Machine-learning estimates, not calculations

## HfO2 in Pca21, As migration by the interstitial mechanism, polar orthorhombic, charge +1
ML-predicted HSE06 hybrid DFT results
migration barrier: 1.27 eV

## 4H-silicon carbide in P6<sub>3</sub>mc, hexagonal, interstitial Ni (Ni<sub>i</sub>) diffusion, +1 charge state
surrogate HSE06 hybrid DFT results
migration barrier: 1.4 eV

## diamond-cubic germanium in Fd-3m, cubic, Ta–vacancy pair moving on the Ge sublattice, -2 charge state
ML-r2SCAN meta-GGA results
migration barrier: 1.38 eV

## Al in Fm-3m, Cu migration by the vacancy mechanism, fcc, on Al's site, paired with a vacancy of Al
ML-r2SCAN meta-GGA results
migration barrier: 0.79 eV

## zircon-type hafnium silicate in I4<sub>1</sub>/amd, tetragonal, interstitial Mo (Mo<sub>i</sub>) diffusion, +3 charge state
ML-predicted r2SCAN meta-GGA results
migration barrier: 0.88 eV

## tetragonal zirconium dioxide in P4<sub>2</sub>/nmc, tetragonal, interstitial Ta (Ta<sub>i</sub>) diffusion, +3 charge state
surrogate r2SCAN meta-GGA results
migration barrier: 1.89 eV

## diamond-cubic carbon in Fd-3m, cubic, Si–vacancy pair moving on the C sublattice, neutral
surrogate HSE06 hybrid DFT results
migration barrier: 8.5 eV

## zircon-type ZrSiO<sub>4</sub> in I4<sub>1</sub>/amd, tetragonal, interstitial Sn (Sn<sub>i</sub>) diffusion, +2 charge state
surrogate HSE06 hybrid DFT results
migration barrier: 0.79 eV

## rutile germania in P4<sub>2</sub>/mnm, tetragonal, interstitial Se (Se<sub>i</sub>) diffusion, neutral
estimated r2SCAN meta-GGA results
migration barrier: 0.86 eV

## bcc tungsten in Im-3m, cubic, Cl–vacancy pair moving on the W sublattice
ML-predicted r2SCAN meta-GGA results
migration barrier: 1.85 eV

## bixbyite scandia in Ia-3, cubic, interstitial Ca (Ca<sub>i</sub>) diffusion, +2 charge state
ML-predicted r2SCAN meta-GGA results
migration barrier: 1.72 eV

## rhombohedral LAO in R-3c, rhombohedral, interstitial Pd (Pd<sub>i</sub>) diffusion, +1 charge state
estimated r2SCAN meta-GGA results
migration barrier: 1.18 eV

## orthorhombic disilicon dinitride oxide in Cmc2<sub>1</sub>, orthorhombic, interstitial Pt (Pt<sub>i</sub>) diffusion, +1 charge state
ML-predicted r2SCAN meta-GGA results
migration barrier: 0.67 eV

## GaSb in F-43m, Be migration by the interstitial mechanism, zinc-blende, charge +2
ML-estimated HSE06 hybrid DFT results
migration barrier: 0.6 eV

## Si in Fd-3m, Ba migration by the vacancy mechanism, diamond-cubic, on Si's site, paired with a vacancy of Si, charge +2
ML-HSE06 hybrid DFT results
migration barrier: 2.64 eV

## zincblende gallium arsenide in F-43m, cubic, interstitial vanadium diffusion, +3 charge state
ML-estimated HSE06 hybrid DFT results
migration barrier: 1.36 eV

## rocksalt zirconium nitride in Fm-3m, cubic, Re–vacancy pair moving on the Zr sublattice
ML-r2SCAN meta-GGA results
migration barrier: 3.97 eV

## zincblende boron arsenide in F-43m, cubic, interstitial I (I<sub>i</sub>) diffusion, +1 charge state
ML-estimated r2SCAN meta-GGA results
migration barrier: 1.88 eV

## rocksalt magnesium oxide in Fm-3m, cubic, Ge–vacancy pair moving on the Mg sublattice, -2 charge state
surrogate r2SCAN meta-GGA results
migration barrier: 2.25 eV

## fcc rhodium metal in Fm-3m, cubic, K–vacancy pair moving on the Rh sublattice
surrogate r2SCAN meta-GGA results
migration barrier: 2.17 eV

## β-silicon nitride in P6<sub>3</sub>/m, hexagonal, interstitial Cd (Cd<sub>i</sub>) diffusion, +2 charge state
ML-r2SCAN meta-GGA results
migration barrier: 0.05 eV

## wurtzite zinc oxide in P6<sub>3</sub>mc, hexagonal, interstitial H (H<sub>i</sub>) diffusion, -1 charge state
ML-HSE06 hybrid DFT results
migration barrier: 1.12 eV

## orthorhombic yttrium fluoride in Pnma, orthorhombic, interstitial Re (Re<sub>i</sub>) diffusion, +2 charge state
ML-predicted r2SCAN meta-GGA results
migration barrier: 1.88 eV

## zincblende aluminum arsenide in F-43m, cubic, interstitial Co (Co<sub>i</sub>) diffusion, neutral
ML-predicted r2SCAN meta-GGA results
migration barrier: 0.45 eV